Estimates, from a fitted model

Columns: ML-estimated enthalpy of formation from the elements [eV/atom]; ML-estimated thermal conductivity [W/(m K)]; ML-estimated Debye temperature θ_D [K]; ML-estimated melting point [K]; ML-estimated volume per atom V₀ [Å³/atom]
Ti$_{2}$Hg$_{6}$O$_{7}$ = -1.47 1.30 200 966 16.78
CaAg$_{4}$Cl$_{2}$O$_{2}$ = -1.09 0.74 180 1010 18.36
P$_{4}$SeN$_{6}$ = -0.36 11.7 490 1132 13.61
Ag$_{6}$Sb$_{4}$S$_{9}$ = -0.22 0.362 160 786 22.4
Al$_{2}$SeO$_{3}$ = -2.56 5.6 540 1497 12.94
YbV2 = 0.03 8.8 210 1360 18.85
IrPb$_{2}$O$_{6}$ = -0.95 2.76 250 1135 13.75
Sr$_{2}$CN$_{2}$ (No. 135) = -0.83 3.35 300 1364 18.47